Estimated by a model fitted to DFT

{"compound": "hexagonal Nb2AlC(0001)/Cu3Au-type NbIr3(110)", "method": "ML-estimated r2SCAN+rVV10", "separation work [J m-2]": 6.3}